Surrogate-model predictions

PtGe2(110) on top of TaN(10-11) [P-6m2] / ML-r2SCAN+rVV10 / work of separation 3.11 J/m²
P4/mmm Ba2Nb5O9(001) on R-3m LiRhO2(10-14) / ML-r2SCAN+rVV10 (remark: this method failed a lab check: work of separation) / work of separation 2.12 J/m²
NbSe2(0001) on top of TaO2(101) / ML-r2SCAN+rVV10 / work of separation 1.24 J/m²
fcc Co(110) on top of Ta2N(11-2-1) / ML-r2SCAN+rVV10 / work of separation 4.02 J/m²
Ni3S2(10-11) on top of Cu3Ge(001) / ML-r2SCAN+rVV10 / work of separation 1.58 J/m²
HgCdO2(11-1) on top of monoclinic HfO2(10-1) / ML-r2SCAN+rVV10 / work of separation 1.4 J/m²
Ti3AlN(110) on top of KZnF3(100) / ML-r2SCAN+rVV10 (remark: this method failed a lab check: work of separation) / work of separation 2.52 J/m²
RuAl(110) on Ga-ended Ti2GaC(0001) (211 MAX structure) / ML-r2SCAN+rVV10 (remark: this method has passed no lab check, and failed one on pairs that react) / work of separation 3.81 J/m²
Li(110) on top of LaNi2(100) / ML-r2SCAN+rVV10 / work of separation 1.53 J/m²
P-6m2 MoP(10-10) on I4/mcm Zr2Ni(110) / ML-r2SCAN+rVV10 / work of separation 4.02 J/m²
Mo(110) deposited on Y2Si2O7(111) / ML-r2SCAN+rVV10 (remark: this method failed a lab check: a work of adhesion's change between two substrates) / work of separation 1.23 J/m²
NiSb(10-11) on top of ScAs(100) / ML-r2SCAN+rVV10 / work of separation 1.68 J/m²